Formula, Space group, System, Method, Remark, Result
Ta2C on CdSe(10-10), -, -, ML-r²SCAN, -, interface energy 0.86 J/m²
amorphous Mg78Si17Al5 oxide, -, -, ML-r2SCAN+rVV10, a learned potential made the glass, formation energy -2.96 eV/atom
Pb₂Sb₂O₅, P3̄m1, -, ML-r2SCAN and r2SCAN+rVV10, -, static dielectric constant 19.4
Ti₂NbO₅, P1, evaluated at temperature T = 300 K, ML-r2SCAN+U, -, isotopically pure lattice thermal conductivity 8.2 W/(m K)
Na₃VSeS₃, R3, evaluated at temperature T = 300 K, ML-r²SCAN, -, isotopically pure lattice thermal conductivity 0.59 W/(m K)
K₂FeH₄, I4/mmm, -, ML-r²SCAN, -, electronic permittivity 3.57
O2Ag, P4/mmm, (111) surface, ML-r²SCAN, -, work function 5.69 eV
gallium nitride/In₀.₀₆₂₅Al₀.₈₇₅Ga₀.₀₆₂₅N heterojunction on GaN(0001), -, -, ML-HSE06 + spin-orbit coupling, this method failed a lab check, hole barrier from the first layer into the second 0.50 eV
Sc2Ru2GaSi3, Pm, -, ML-r²SCAN, -, formation energy -0.79 eV per atom
Sr3SiO5, I4/mcm, -, ML-r²SCAN, without LO-TO splitting, highest zone-center phonon frequency 941 cm⁻¹
β-(In₀.₁₂₅Ga₀.₈₇₅)₂O₃/β-(Al₀.₃₇₅Ga₀.₆₂₅)₂O₃ heterojunction on β-Al₀.₇₅In₀.₅Ga₀.₇₅O₃(001), -, -, an ML model of a dielectric-dependent hybrid + spin-orbit coupling, this method failed a lab check, electron barrier from the first layer into the second 0.70 eV
Sr₂PbSe₂S₂, Ama2, -, ML-r2SCAN and r2SCAN+rVV10, -, static dielectric constant 14.7
Ho₂CdS₄ spinel, -, -, ML-r²SCAN, -, mean lattice thermal conductivity with one isotope of each element at 300 K by the Boltzmann equation in r2SCAN 5.9 W/(m K)
LuNiAl2, Fm-3m, (110) surface, ML-r²SCAN, -, work function 3.87 eV
Cs₂C₃O₂, C2/c, -, ML-r²SCAN, -, hole mass 12.2 m_e
Ni₅Fe₆, P1̄, -, ML-r2SCAN+rVV10, -, formation energy -0.05 eV per atom